Surrogate-model predictions (not calculations).

[ML-r²SCAN+U shifted to the HSE06 gap] Mg₂Co₃O₈ (space group P6₃mc): index of refraction n for 589 nm light = 2.96
[ML-r²SCAN+rVV10 shifted to the HSE06 gap] Pd(BrO₄)₂ (space group C2/m): index of refraction n for 589 nm light = 2.12
[ML-r²SCAN shifted to the HSE06 gap] Rb₂Hf₃OF₁₂ (space group R3̄m): index of refraction n for 589 nm light = 1.56
[ML-r²SCAN shifted to the HSE06 gap + SOC] SrCdHf₂O₆ (space group P4₂/nmc): index of refraction n for 589 nm light = 2.08
[ML-r²SCAN shifted to the HSE06 gap] Y₇GaO₁₂ (space group C2): index of refraction n for 589 nm light = 1.92
[ML-r²SCAN+rVV10 shifted to the HSE06 gap] C₁₂H₁₃Br₂OP (space group Cc): index of refraction n for 589 nm light = 1.81
[ML-r²SCAN+rVV10 shifted to the HSE06 gap] Sr6N3I2Cl (space group P-3m1): index of refraction n for 589 nm light = 2.29
[ML-r²SCAN+U shifted to the HSE06 gap] Y₂ZrNi₄O₉ (space group P1): index of refraction n for 589 nm light = 2.11
[ML-r²SCAN shifted to the HSE06 gap] Rb₂AlPu₃O₁₂ (space group R3̄m): index of refraction n for 589 nm light = 2.34
[ML-r²SCAN shifted to the HSE06 gap] Y₂CoO₄ (space group P2₁/c): index of refraction n for 589 nm light = 2.00
[ML-r²SCAN shifted to the HSE06 gap] Rb₂Li₂SnO₄ (space group C2/m): index of refraction n for 589 nm light = 1.80
[ML-r²SCAN shifted to the HSE06 gap] Tl2SrO4 (space group Pnma): index of refraction n for 589 nm light = 2.58
[ML-r²SCAN+rVV10 shifted to the HSE06 gap] Be8In2Si3Se15 (space group P-1): index of refraction n for 589 nm light = 2.77
[ML-r²SCAN shifted to the HSE06 gap + SOC] La3GaTe6 (space group P21/c): index of refraction n for 589 nm light = 3.72
[ML-r²SCAN+rVV10 shifted to the HSE06 gap] Mg2Zn3Se5 (space group I-4m2): index of refraction n for 589 nm light = 2.42
[ML-r²SCAN+U shifted to the HSE06 gap] K₂CoWO₂(AsO₄)₂ (space group P4₁2₁2): index of refraction n for 589 nm light = 1.89